Estimates, from a fitted model

For each compound: ML-estimated melting point [K]; ML-estimated highest phonon frequency [cm⁻¹]; ML-estimated atomic volume [Å³ per atom]
Li6NiO4: 1528 690 8.84
S2Se3: 407 370 26.7
LiHoS2 (Pna21): 1802 330 20.6
CdP3I11: 445 350 39.2
Ga2Se5Si: 1163 460 24.8
Fe3CoBr2Cl6: 777 350 23.0
Ca3Cl3Sb: 1370 240 29.2
YSbO4 (P-1): 2012 760 12.63
DyH3I6: 496 1300 33.2
TaBi2: 1248 170 25.4
BeRh: 2192 460 10.53
EuCuSO: 1614 420 16.07
AgP (Pm-3m): 937 370 19.30
NaBe4As3: 1545 570 16.12
Zr6Fe7: 1640 260 16.27
LaTlHI2Br: 758 740 32.0
K3EuGa2Cl12: 682 350 28.8
CaHfSiO5: 2065 1000 12.50
K0.32Cs0.68Cl: 890 140 35.5
CdTeWN6 (P-421m): 869 1400 16.78
Ga4Ti: 1006 270 16.42
NdSb2 (neodymium diantimonide): 1488 160 28.3
CrSiPb (Pnma): 1068 350 18.20
AuGe2: 756 220 19.24
NdEr2Cl9: 948 290 26.7
Ta5In3: 1898 240 19.18
Gd6Ru2Ge: 1315 190 25.3
MnInPt: 1450 200 17.92
Br8Cs2Eu3: 965 160 38.3
Bi0.0392La0.9408FeO3: 2011 650 12.16
Cs2PdS3: 956 440 32.3
I0.75F0.25: 346 370 35.7